# Properties predicted by machine learning for materials that may not exist (not calculations)

[ML-r²SCAN] RuLa4Ga5 (P4/mmm): TD = 239 K
[ML-r²SCAN] Ba3Ag4In2 (C2/m): density of states at the Fermi level with spin-orbit coupling = 0.64 per eV per atom
[ML-r²SCAN] Y4IrGe3 (Pmmm): tensile modulus = 108 GPa
[ML-HSE] CsAsPo2 (R-3m): estimated Eg^dir = 0.6 eV